Estimates, from a fitted model

Columns: ML-estimated band gap [eV]; ML-estimated total thermal conductivity [W m⁻¹ K⁻¹]; ML-estimated Debye temperature [K]; ML-estimated bulk modulus [GPa]
BaTe2O5 is 3.7 1.38 228 36.5
La4Si3S6O6 is 4.2 2.18 337 75
MgSnAs2 is 1.1 5.6 265 54
CsTaSeO6 is 3.9 1.68 286 51
HgSbS3 is 1.9 0.75 170 26.0
CO1.6S0.4 is 6.4 4.34 170 5.4
Ba5Lu8Zn4O21 is 4.6 1.98 362 132
Ag0.08Cu1.92CdSiTe4 is 1.4 1.67 204 52